{"formula": "W2Ge2C", "sg": "P6_3/mmc, #194", "xc": "ML-r2SCAN", "direction-averaged coefficient of linear thermal expansion (CLTE) at 300 K [10⁻⁶/K]": 7.0}
{"formula": "BeB4S7", "sg": "Cc, #9", "case": "point defect B_S, growth conditions most conducive to defect formation", "xc": "ML-r2SCAN+rVV10 with HSE06 band edges", "remark": "further charges may be stable", "defect formation enthalpy with the Fermi energy at midgap [eV]": 3.12}
{"formula": "Tl2Ni(La2As2O7)2·2H2O", "sg": "P-1, #2", "case": "temp. 300 K", "xc": "ML-r2SCAN+U+rVV10", "lattice contribution to thermal conductivity in the isotopically pure limit [W/mK]": 1.03}
{"formula": "rocksalt MgO", "case": "point defect H_i, growth conditions most conducive to defect formation", "xc": "ML-r2SCAN with HSE06 band edges", "remark": "further charges may be stable", "defect formation enthalpy with the Fermi energy at midgap [eV]": 2.64}